Estimates for ideal, clean interfaces

Crystal  Theory  Remark  Work of separation [J/m^2]
Pd20Te7(11-20) deposited on NbSi2(10-10)  estimated r2SCAN+rVV10  -  3.21
Ccce AuSn4(010) on P-3m1 NiTe2(0001)  estimated r2SCAN+rVV10  -  0.53
InI(010) deposited on Ga4GeO8(20-1)  estimated r2SCAN+rVV10  -  0.42
TlAgTe(100) deposited on MgPdF6(01-12)  estimated r2SCAN+rVV10  -  0.81
Bi(01-15) deposited on PrH2(111)  estimated r2SCAN+rVV10  -  0.88
Na(100) deposited on ZrC(100)  estimated r2SCAN+rVV10  -  0.78
tetragonal YSi2(001) deposited on Zr5Al3C(10-10)  estimated r2SCAN+rVV10  -  3.05
ScPd3(100) deposited on Ca2AsI(10-14)  estimated r2SCAN+rVV10  this method failed a lab check: work of separation  1.52
Y2BiO2(101) deposited on GaO2H(100)  estimated r2SCAN+rVV10  this method failed a lab check: work of separation  1.02
HfMo2(110) deposited on Ti2AlC(0001)  estimated r2SCAN+rVV10  -  4.07
V2B3(010) deposited on CaTi2O4(001)  estimated r2SCAN+rVV10  -  3.06
Ni(001) on HfC(001) (rock salt structure)  estimated r2SCAN+rVV10  this method has passed no lab check, and failed one on pairs that react  3.25